Estimates for ideal, clean interfaces

1. RuAl(110) on HfN(110) (rock salt structure): surrogate r²SCAN+rVV10 (remark: this method has passed no lab check, and failed one on pairs that react) ideal work of separation 3.75 J/m²
2. Cmcm YSi(001) on Fd-3m Ge(110): surrogate r²SCAN+rVV10 (remark: this method failed a lab check: work of separation) ideal work of separation 1.73 J/m²
3. Zr(10-10) [P6_3/mmc] with a W(110) [Im-3m] overlayer: surrogate r²SCAN+rVV10 ideal work of separation 4.9 J/m²
4. Gd2BiO2(001) [I4/mmm] with a TiTe2(0001) [P-3m1] overlayer: surrogate r²SCAN+rVV10 ideal work of separation 1.83 J/m²
5. TiO2(100) [P4_2/mnm] with a CdZnTe2(001) [P-4m2] [zincblende (100)] overlayer: surrogate r²SCAN+rVV10 ideal work of separation 0.42 J/m²
6. R-3m PdCoO2(0001) on I-42d ZnSnAs2(110): surrogate r²SCAN+rVV10 (remark: this method failed a lab check: work of separation) ideal work of separation 3.08 J/m²
7. RbLuS2(0001) [R-3m] with a BaCu4S3(010) [Cmcm] overlayer: surrogate r²SCAN+rVV10 ideal work of separation 0.86 J/m²
8. Na2HgO2(110) [I4/mmm] with a CdS(11-20) [P6_3mc] overlayer: surrogate r²SCAN+rVV10 ideal work of separation 0.46 J/m²
9. Tb(0001) [P6_3/mmc] with a Ta2Si(112) [I4/mcm] overlayer: surrogate r²SCAN+rVV10 ideal work of separation 3.48 J/m²
10. Ga2Te5(121) [I4/m] with an Er2O2Se(0001) [P-3m1] overlayer: surrogate r²SCAN+rVV10 ideal work of separation 0.52 J/m²
11. BaWO4(001) [I4_1/a] with an InVO4(011) [Cmcm] overlayer: surrogate r²SCAN+rVV10 ideal work of separation 1.03 J/m²
12. SnF3(100) [Fm-3m] with an YInO3(10-10) [P6_3cm] overlayer: surrogate r²SCAN+rVV10 ideal work of separation 1.74 J/m²
13. CaMg2As2(0001) [P-3m1] with a ZrSi2(001) [Cmcm] overlayer: surrogate r²SCAN+rVV10 (remark: this method failed a lab check: work of separation) ideal work of separation 0.96 J/m²
14. ZnSb2O6(100) [P4_2/mnm] with a WB(001) [I4_1/amd] overlayer: surrogate r²SCAN+rVV10 (remark: this method failed a lab check: work of separation) ideal work of separation 2.04 J/m²
15. Sn(100) in contact with Y-terminated YB2(11−21): surrogate r²SCAN+rVV10 (remark: this method has passed no lab check, and failed one on pairs that react) ideal work of separation 1.86 J/m²
16. Fm-3m LaTe(100) on R-3c Ga2O3(01-12): surrogate r²SCAN+rVV10 (remark: this method failed a lab check: work of separation) ideal work of separation 1.49 J/m²